Rough figures, taken from calculations and perturbed at random

The F-on-O substitution and the F_O substitutional defect on neighbouring sites in α-quartz GeO2 was studied in approximate HSE06, where its binding energy for F_O(+1) + F_O(+1) → F_O–F_O(+2) equals -0.28 eV.
Within approximate HSE06, the Be_In-V_In pair with charge -4 in In2O3 in Ia-3 (bixbyite) (remark: The guest and the vacancy have formal charges of one sign, so they may repel, and be kept together only by the definition) is found to have a hopping barrier for long-range diffusion (in all three dimensions) of 1.75 eV.
Mg on Si's site next to N on O's site in alpha-quartz SiO2 was studied in approximate HSE06 (remark: Mg_Si–N_O can rearrange into a lower defect), where its charge transition level (0/-1) below the conduction band minimum equals 4.51 eV.
Within approximate HSE06, the nearest-neighbour configuration of a vacancy on the O sublattice and the N_O substitutional defect in ferroelectric orthorhombic HfO2 (remark: a level of N_O–v_O may be missing) is found to have a binding energy of the +3 complex of 0.55 eV.